- TaInSr$_2$O$_6$ (space group No. 225), neutral V$_{\mathrm{Ta}}$ center, μ_Ta at the Ta-rich limit: ML-r2SCAN meta-GGA net moment change 1.00 Bohr magnetons